Approximate values: calculated results with some random noise added.

The approximate HSE06 E_bind (neutral pair from neutral constituents, positive = bound) for a N–Al defect pair (NO–AlZr) in ordered Hf0.5Zr0.5O2 (Pc, modeled as an ordered alloy) is 1.8 eV.
Result for a Te–Be defect pair (TeAs–BeAl) in B3 aluminum arsenide, approximate HSE06 level, E_bind (neutral pair from neutral constituents, positive = bound): 2.52 eV.
For a Si–Ga defect pair (SiAs–GaAs) in ZB gallium(III) arsenide, the E_bind (neutral pair from neutral constituents, positive = bound) expected from approximate HSE06 is 0.0 eV.
System: a F–Pt defect pair (F(i)–Pt(Si)) in diamond cubic silicon (Fd-3m); functional: approximate HSE06; E_bind (neutral pair from neutral constituents, positive = bound): 1.47 eV.
System: a Cd–Cd defect pair (CdIn–CdIn) in zinc-blende indium(III) phosphide (remark: the host may rearrange around Cd_In–Cd_In(0)); functional: approximate HSE06; E_bind (neutral pair from neutral constituents, positive = bound): about 0.48 eV.
The approximate HSE06 functional places the E_bind (neutral pair from neutral constituents, positive = bound) for a vacancy–La defect pair (VAl–LaAl) in alpha-aluminium oxide (remark: La_Al–v_Al(0) can rearrange into a lower defect; the host may rearrange around La_Al–v_Al(0); La_Al–v_Al can rearrange into a lower defect; v_Al can rearrange into a lower defect) at about 2.19 eV.
The E_bind (neutral pair from neutral constituents, positive = bound) obtained with approximate HSE06 for a H–vacancy defect pair (H(i)–V(B)) in cubic boron arsenide is 2.79 eV.
For a vacancy–S defect pair (VB–SN) in zinc-blende boron nitride (remark: S_N–v_B(0) has rearranged away from the named sites), the approximate HSE06 E_bind (neutral pair from neutral constituents, positive = bound) is 7.30 eV.
Checked the approximate HSE06 E_bind (neutral pair from neutral constituents, positive = bound) for S on O's site next to interstitial H in wurtzite ZnO (P63mc) and got 0.1 eV.
At the approximate HSE06 level, the E_bind (neutral pair from neutral constituents, positive = bound) for a H–vacancy defect pair (H(i)–V(Sn)) in tetragonal stannous oxide is 2.3 eV.
Here the E_bind (neutral pair from neutral constituents, positive = bound) for a Ti–C defect pair (TiAl–CO) in alpha-aluminium oxide is given by approximate HSE06 as about 1.7 eV.
Using approximate HSE06, we find that the E_bind (neutral pair from neutral constituents, positive = bound) for an O–Y defect pair (O(i)–Y(La)) in A-lanthanum(III) oxide is about 0.16 eV.
As for Be on In's site next to Cd on In's site in zinc-blende InP (F-43m) (remark: the host may rearrange around Be_In–Cd_In(0)), the E_bind (neutral pair from neutral constituents, positive = bound) with approximate HSE06 comes out at 0.02 eV.
For a vacancy–S defect pair (VC–SC) in 4H-silicon carbide, the E_bind (neutral pair from neutral constituents, positive = bound) at the approximate HSE06 level of theory is about 3.09 eV.
Property: E_bind (neutral pair from neutral constituents, positive = bound); system: N on S's site next to Ti on Mo's site in 2H-MoS2 (P63/mmc); approximate HSE06 value: about 0.11 eV.
The short answer is that the approximate HSE06 E_bind (neutral pair from neutral constituents, positive = bound) for a H–N defect pair (H(i)–N(Te)) in sphalerite zinc telluride is 3.77 eV.
